Estimates for ideal, clean interfaces

| Crystal | Functional | Remark | Result |
|---|---|---|---|
| tetragonal molybdenum dioxide (101)/hexagonal tungsten mononitride (0001) interface | ML-r2SCAN+rVV10 | - | work of separation per unit area 3.72 J/m2 |
| Pnma SrCaSi(100) on Pmc21 AlGaN2(010) [wurtzite (10-10)] | ML-r2SCAN+rVV10 | - | work of separation per unit area 1.69 J/m2 |
| Pm-3m BaSnO3(100) on Pnnm FeP2(101) | ML-r2SCAN+rVV10 | - | work of separation per unit area 1.62 J/m2 |
| lead(001) in contact with lanthanum gallate (100) | ML-r2SCAN+rVV10 | this method failed a lab check: a work of adhesion's change between two substrates | interface separation energy 0.57 J/m2 |
| Im-3m W(100) on Pm-3m MgAu(110) | ML-r2SCAN+rVV10 | - | work of separation per unit area 3.05 J/m2 |
| cubic Mo3Ge(111)/hexagonal tungsten carbide (10-10) interface | ML-r2SCAN+rVV10 | - | work of separation per unit area 4.54 J/m2 |
| mullite-type Bi2Al4O9(001)/monoclinic hafnium triselenide (101) interface | ML-r2SCAN+rVV10 | - | work of separation per unit area 0.28 J/m2 |
| Pm-3n Nb3Sn(110) on Ibam Ba2ZnBi2(010) | ML-r2SCAN+rVV10 | this method failed a lab check: work of separation | work of separation per unit area 1.47 J/m2 |
| titanium aluminide (101) in contact with Ta-terminated ditantalum nitride (0001) | ML-r2SCAN+rVV10 | this method has passed no lab check, and failed one on pairs that react | interface separation energy 4.79 J/m2 |
| gallium(010) in contact with ruthenium dioxide (100) | ML-r2SCAN+rVV10 | this method has passed no lab check, and failed one on pairs that react | interface separation energy 2.55 J/m2 |
| orthorhombic LaRh(010)/L12 VRh3(110) interface | ML-r2SCAN+rVV10 | - | work of separation per unit area 3.18 J/m2 |
| orthorhombic ruthenium diboride (001)/hexagonal cobalt(10-10) interface | ML-r2SCAN+rVV10 | - | work of separation per unit area 3.07 J/m2 |
| 4H silicon carbide (0001)A/rhombohedral RbLaO2(0001) interface | ML-r2SCAN+rVV10 | - | work of separation per unit area 0.39 J/m2 |
| hexagonal Pd2Ge(10-10)/A-type neodymium oxide (0001) interface | ML-r2SCAN+rVV10 | this method failed a lab check: work of separation | work of separation per unit area 1.2 J/m2 |
| trigonal magnesium iodide (0001)/orthorhombic BaCu2Se2(100) interface | ML-r2SCAN+rVV10 | - | work of separation per unit area 0.31 J/m2 |
| Pm-3m YbIn(100) on Pm-3m ThTe(110) | ML-r2SCAN+rVV10 | - | work of separation per unit area 1.67 J/m2 |
| β-Ta2N(10-10)/trirutile magnesium tantalate (101) interface | ML-r2SCAN+rVV10 | this method failed a lab check: work of separation | work of separation per unit area 2.22 J/m2 |
| L12 NbIr3(110)/orthorhombic Pt2Ge3(100) interface | ML-r2SCAN+rVV10 | - | work of separation per unit area 4.26 J/m2 |
| I4/m Ti5Te4(110) on Pnma MoO3(100) | ML-r2SCAN+rVV10 | this method failed a lab check: work of separation | work of separation per unit area 0.97 J/m2 |
| fcc copper(110)/cubic cadmium selenide (110) interface | ML-r2SCAN+rVV10 | this method failed a lab check: work of separation | work of separation per unit area 1.5 J/m2 |
| R-3m Ti5Al2C3(0001) on Im-3m V(111) | ML-r2SCAN+rVV10 | - | work of separation per unit area 4.02 J/m2 |
| hexagonal yttrium diboride (10-11)/β-W(110) interface | ML-r2SCAN+rVV10 | - | work of separation per unit area 3.53 J/m2 |
| hexagonal molybdenum monocarbide (10-11)/hexagonal niobium diselenide (0001) interface | ML-r2SCAN+rVV10 | - | work of separation per unit area 1.73 J/m2 |
| monoclinic SrBi2O4(100)/cubic Ca3BiN(110) interface | ML-r2SCAN+rVV10 | - | work of separation per unit area 0.58 J/m2 |
| cubic LuPd(110)/antifluorite diiridium phosphide (110) interface | ML-r2SCAN+rVV10 | - | work of separation per unit area 3.75 J/m2 |
| rhombohedral barium hexafluorogermanate (11-20)/rhombohedral RbLaS2(10-14) interface | ML-r2SCAN+rVV10 | - | work of separation per unit area 0.38 J/m2 |
| hexagonal magnesium(10-10)/cubic cobalt aluminide (110) interface | ML-r2SCAN+rVV10 | - | work of separation per unit area 2.3 J/m2 |
| rutile ruthenium dioxide (110)/cubic magnesium ditelluride (100) interface | ML-r2SCAN+rVV10 | this method failed a lab check: work of separation | work of separation per unit area 1.33 J/m2 |
| bcc chromium(110)/ferroelectric orthorhombic zirconia(110) interface | ML-r2SCAN+rVV10 | this method failed a lab check: work of separation | work of separation per unit area 2.39 J/m2 |
| hexagonal cadmium selenide (11-20)/cubic gallium antimonide (110) interface | ML-r2SCAN+rVV10 | - | work of separation per unit area 0.48 J/m2 |
| fcc gold(110)/β′-TaRu(110) interface | ML-r2SCAN+rVV10 | - | work of separation per unit area 3.48 J/m2 |
| tetragonal CuMnAs(100)/orthorhombic zirconium digermanide (010) interface | ML-r2SCAN+rVV10 | - | work of separation per unit area 2.41 J/m2 |